Learned estimates of DFT results for materials that may not exist (not simulated directly):

orthorhombic GaMgYS4 in Imma, #74
functional: ML-r²SCAN+rVV10
predicted band-gap energy (incl. SOC): 0.66 eV

hexagonal SnGaAlS4 in P-6m2, #187
functional: ML-r²SCAN+rVV10
volume per atom: 23.1 Å3/atom

triclinic RbSbO5H4 in P-1, #2
functional: ML-r2SCAN meta-GGA
mean acoustic wave velocity: 2.15 km s⁻¹

trigonal Sb6W8Mo3As6Te5Se2S15 in P3, #143
functional: ML-r²SCAN+rVV10
magnetization M: 0.000 μ_B/atom

orthorhombic TaFeSe4 in Pmn2_1, #31
functional: ML-r²SCAN+rVV10
figure of merit ρλ along the optimal transport axis: 52.0 ×10⁻¹⁶ Ω m²

cubic In15TaAs16 in I-43m, #217
functional: ML-r²SCAN+rVV10
bulk modulus −V(∂P/∂V): 61 GPa

HfZn3Cr3Ni13 in P-42m
functional: ML-r2SCAN meta-GGA
maximum Drude plasma frequency: 2.40 eV

orthorhombic CaI2 in Pnma, #62
functional: ML-r²SCAN+rVV10
vibrational Helmholtz free energy at 600 K: -245 meV per atom

tetragonal CuNiMg in P4/nmm, #129
functional: ML-r2SCAN meta-GGA
magnetization M: 0.000 μ_B/atom

tetragonal Ru2CoMnV2Si2 in P-4m2, #115
functional: ML-r2SCAN meta-GGA
abs. cross section per particle volume (small sphere in water, 400–700 nm): 6.77 μm²/μm³

hexagonal Cu2SrGe9 in P6/mmm, #191
functional: ML-r2SCAN meta-GGA
spectral width of the hyperbolic regime: 0.000 eV

tetragonal Fe4Mn2Zr3Ge3 in P-4m2, #115
functional: ML-r2SCAN meta-GGA
cohesive energy: 4.80 eV per atom